Surrogate-model predictions

TmOI(001) [P4/nmm] with a Cu2CdGeTe4(001) [I-42m] overlayer / ML-estimated r2SCAN+rVV10 / W_sep: 0.22 J m⁻²